Surrogate-model predictions for materials that may not exist:

When monoclinic Ca<sub>2</sub>Mg<sub>4</sub>Te<sub>3</sub>O<sub>3</sub> (C2/c, monoclinic) is calculated with ML-r²SCAN+rVV10, the mean lattice thermal conductivity with one isotope of each element at 300 K by the Boltzmann equation in r2SCAN is 2.4 W/(m K).
We ran ML-DFT-r2SCAN on triclinic Au<sub>4</sub>Ge<sub>3</sub>P<sub>5</sub> (P1, triclinic) and found that its bulk modulus is 91 GPa.
We ran ML-DFT-r2SCAN on Ba2Mg3Ga (R-3m) and found that its estimated band gap is 0.0 eV.
When P63/mmc Er(0001) on Pca21 PtGeSe(010) is calculated with ML-r²SCAN+rVV10 (remark: this method failed a lab check), the work of separation is 3.0 J/m².
When the a-Be<sub>0.5</sub>Hf<sub>0.5</sub>O<sub>0.91</sub>N<sub>0.39</sub>/GaAs insulator-semiconductor interface is calculated with ML-r²SCAN with hybrid band edges (remark: a learned potential made the glass; this method failed a lab check), the electron barrier is 1.8 eV.
We ran ML-DFT-r2SCAN on (Gd,Zr)O<sub>x</sub>-inserted amorphous SiO<sub>2</sub>/HfO<sub>2</sub> at a cation dose of 10.9×10¹⁴ cm⁻² (50% Gd, 50% Zr) (remark: a learned potential made the glass; this method failed a lab check; the HfO2 is largely crystalline) and found that its threshold shift is -0.26 V.
When Ce on Na's site in NaPbB5O9 (P21/c) is calculated with ML-DFT-HSE06 (remark: further charges may be stable), the transition level above valence band (0/-1) is 5.3 eV.
We ran ML-RPBE on the (001) surface of Ca4Hf3Zr3S16 (C2/m) and found that its adsorption energy of CO by RPBE is -0.4 eV.
We ran ML-DFT-r2SCAN on an isolated Ir impurity in bcc aluminium and found that its heat of solution from its element is -2.3 eV.
When orthorhombic TaNb<sub>4</sub>B<sub>6</sub> (Amm2, orthorhombic) is calculated with ML-DFT-r2SCAN, the plasma frequency is 5.1 eV.
When V<sub>At</sub> (q = 0) in monoclinic Sn<sub>2</sub>AuAt<sub>3</sub> (P2<sub>1</sub>/m, monoclinic) (under astatine-rich conditions) is calculated with ML-r²SCAN+rVV10, the defect formation energy is 1.6 eV.
We ran ML-DFT-r2SCAN on amorphous Zn52Ge48 oxide (remark: a learned potential made the glass) and found that its static dielectric constant is 10.